Machine-learning estimates, not calculations

| compound | functional | ideal work of separation [J m⁻²] |
|---|---|---|
| MoSi2 (101)/PtSi (100) interface | ML-predicted r²SCAN+rVV10 | 3.18 |